Within ML-r2SCAN+rVV10, amorphous Ti76Al24 oxide (remark: a learned potential made the glass) is found to have a density ρ of 3.8 g/cc.

Within ML-r2SCAN+rVV10, Mg0.49Nb0.37W0.14O1.84 glass (remark: a learned potential made the glass) is found to have a density ρ of 4.7 g/cc.

Within ML-r2SCAN+rVV10, Se0.45Sn0.38As0.17 glass (remark: a learned potential made the glass) is found to have a density ρ of 5.3 g/cc.

Within ML-r²SCAN, amorphous Si42Zr31Ti27 (remark: a learned potential made the glass) is found to have a density ρ of 5.1 g/cc.